Machine-learning estimates, not calculations

{"compound": "diamond cubic Si", "space_group": "Fd-3m", "system": "S on Si's site next to interstitial Cu", "method": "ML-predicted HSE06", "Eb (Fermi energy at the valence band edge, > 0 is attractive) [eV]": -0.5}
{"compound": "wurtzite GaN", "system": "Se-Be pair (Se_N–Be_Ga)", "method": "ML-predicted HSE06", "Eb (Fermi energy at the conduction band edge, > 0 is attractive) [eV]": 1.24}
{"compound": "4H-SiC", "space_group": "P63mc", "system": "Al on Si's site next to interstitial Na", "method": "ML-predicted HSE06", "Eb ((Al_Si–Na_i)⁰ from Al_Si¹⁻ + Na_i¹⁺, > 0 is attractive) [eV]": 0.63}
{"compound": "alpha-quartz SiO2", "space_group": "P3221, No. 154", "system": "Y-Ga pair (Y_Si–Ga_Si)", "method": "ML-HSE06", "Eb ((Ga_Si–Y_Si)⁰ from Ga_Si⁰ + Y_Si⁰, > 0 is attractive) [eV]": 1.19}
{"compound": "alpha-Al2O3", "system": "Ta-Cl pair (Ta_Al–Cl_O)", "method": "surrogate HSE06", "Eb ((Cl_O–Ta_Al)²⁺ from Cl_O¹⁺ + Ta_Al¹⁺, > 0 is attractive) [eV]": -0.27}
{"compound": "monoclinic HfO2", "system": "N-I pair (N_O–I_O)", "method": "ML-predicted HSE06", "Eb (Fermi energy at mid-gap, > 0 is attractive) [eV]": 0.54}